Estimates for ideal, clean interfaces

{"compound": "film of trigonal Co₂AlSi₂(0001) on orthorhombic La₃TaO₇(110)", "method": "estimated r²SCAN+rVV10", "remark": "this method failed a lab check: work of separation", "interfacial work of separation [J m-2]": 1.54}
{"compound": "Cmcm ZrSi(010) on Pm-3m Sc3InN(110)", "method": "estimated r²SCAN+rVV10", "interfacial work of separation [J m-2]": 1.88}
{"compound": "film of anti-ThCr2Si2-type La₂BiO₂(101) on cubic ZrO₂(111)", "method": "estimated r²SCAN+rVV10", "remark": "this method failed a lab check: work of separation", "interfacial work of separation [J m-2]": 1.06}
{"compound": "film of tetragonal TaP(001) on orthorhombic ZrPtGe(001)", "method": "estimated r²SCAN+rVV10", "interfacial work of separation [J m-2]": 4.43}
{"compound": "Pb(001) on a CoSi(110) substrate", "method": "estimated r²SCAN+rVV10", "remark": "this method has passed no lab check, and failed one on pairs that react", "interfacial work of separation [J m-2]": 1.25}
{"compound": "film of tetragonal BaHI(001) on trirutile MgTa₂O₆(100)", "method": "estimated r²SCAN+rVV10", "interfacial work of separation [J m-2]": 0.49}
{"compound": "Fm-3m Pd(110) on I4/mmm Ca4P2O(101)", "method": "estimated r²SCAN+rVV10", "remark": "this method failed a lab check: work of separation", "interfacial work of separation [J m-2]": 2.65}
{"compound": "P63/mmc Os(10-10) on P21/m HfS3(001)", "method": "estimated r²SCAN+rVV10", "remark": "this method failed a lab check: work of separation", "interfacial work of separation [J m-2]": 1.44}
{"compound": "film of cubic RhSi(100) on cubic BaSnO₃(100)", "method": "estimated r²SCAN+rVV10", "remark": "this method failed a lab check: work of separation", "interfacial work of separation [J m-2]": 1.69}
{"compound": "film of orthorhombic Ru₂Si(010) on cubic InAs(110)", "method": "estimated r²SCAN+rVV10", "remark": "this method failed a lab check: work of separation", "interfacial work of separation [J m-2]": 2.28}
{"compound": "P63/mmc InSe(0001) on F-43m ZnSe(111)A", "method": "estimated r²SCAN+rVV10", "interfacial work of separation [J m-2]": 0.34}
{"compound": "I4/mcm W2B(001) on Fm-3m Al(100)", "method": "estimated r²SCAN+rVV10", "interfacial work of separation [J m-2]": 4.69}